Calculated results with some random noise added

approximate HSE06 gives Ge on Zr's site next to La on Zr's site in monoclinic ZrO2 (remark: the host may rearrange around Ge_Zr–La_Zr(+1)) a +1/0 level below the conduction band minimum of 5.16 eV.